Note: every value here is a machine-learned estimate of the named method's result; none was calculated or measured. Some random noise has been added.

The predicted binding energy Eb for neutral pair from neutral constituents (> 0 is attractive) for the P_O-S_O associate in ZnO, using surrogate HSE06 hybrid DFT, is -0.65 eV.
For Au at the Hf position neighboring Nb at the Hf position in ferroelectric orthorhombic HfO2, the binding energy (positive if they attract) (between neutral defects) expected from surrogate HSE06 hybrid DFT is 4.15 eV.
We report the surrogate HSE06 hybrid DFT interstitial detachment energy (cost of moving the added interstitial far from the cluster, all species neutral) for a vacancy decorated with three B on adjacent substitutional sites in diamond cubic Si with an interstitial boron atom attached as about 4.94 eV.
Turning to YB₂(101̄1) coated with Be(0001), with sulfur impurities at 3.8e14 cm⁻² at the boundary (remark: this method has passed no lab check, and failed one on pairs that react), the surrogate r2SCAN+rVV10 relaxed work of separation (impurity left on the energetically preferred surface) amounts to 0.77 J/m².
The predicted association energy for neutral defects (energy cost of separating the pair) for a vanadium-for-indium substitution paired with an indium-site vacancy in zinc-blende indium phosphide, using surrogate HSE06 hybrid DFT, is 2.09 eV.
Applied to interstitial aluminum adjacent to interstitial sulfur (Alᵢ–Sᵢ) in cubic diamond (carbon), surrogate HSE06 hybrid DFT gives the association energy for neutral pair from neutral constituents (positive means attraction) as about 4.0 eV.
Modelling the defect in diamond-cubic Ge (Fd-3m) made by adding the carbon interstitial to a vacancy whose nearest neighbours include four Te with surrogate HSE06 hybrid DFT, one finds that the trap binding energy (last interstitial only, all species neutral, positive if trapped) is 1.10 eV.
The surrogate r2SCAN meta-GGA prediction for the impurity-modified work of separation of the interface between Mg(0001) and B-terminated VB₂(0001) containing a sheet density of 4.0e14 hydrogen atoms per cm² (remark: not checked against measurements) is about 2.31 J/m².
According to surrogate HSE06 hybrid DFT, the pairwise binding energy for the 1NN complex of a single hydrogen atom replacing Mo with an adsorbed nitrogen atom in 1L MoTe₂ (remark: all defects neutral) equals 1.5 eV.
Using surrogate r2SCAN meta-GGA, we find that the interfacial segregation energy (energy at the preferred interface site, taking the semiconductor interior as zero) for magnesium on the Si sublattice at the interface that Si(001) forms with a-Zn₀.₇Zr₀.₃O₁.₃ (remark: an idealized interface; a learned potential made the glass) is -1.73 eV.
We consider interstitial zirconium at the boundary between Si(001) and a film of Y (remark: an idealized interface), for which the surrogate r2SCAN meta-GGA segregation energy per dopant atom is -1.9 eV.
As for Fe on Ti's site next to Ni on Ti's site in rutile TiO2 (P42/mnm), the E_b (positive if bound) for neutral pair from neutral constituents with surrogate HSE06 hybrid DFT comes out at about 1.0 eV.
What does surrogate HSE06 hybrid DFT give for the pairing energy (energy released on pairing) for neutral pair from neutral constituents of the vacancy–lanthanum complex (V<sub>Zn</sub>–La<sub>In</sub>) in monoclinic InGaZnO<sub>4</sub> (P2/m, ordered alloy)? 0.3 eV.
Evaluating the relaxed separation work (lower of the values for leaving the impurity on the film or on the substrate) for Os(0001) on Pd₂Si(112̄1) with chlorine at 1.9 atoms per nm² where the two meet (remark: not checked against measurements) with surrogate r2SCAN meta-GGA gives about 2.0 J/m².
Note on the defect in Si made by adding a single oxygen interstitial to the vacancy-dopant cluster Te3V: trap binding energy (last interstitial only, all species neutral, positive if trapped) with surrogate HSE06 hybrid DFT is 0.6 eV.
The relaxed separation energy per unit area for RuAl(110)/YF₃(111) with 5.9e14 atoms/cm² of sulfur between film and substrate (remark: not checked against measurements), according to surrogate r2SCAN meta-GGA, is 0.0 J/m².
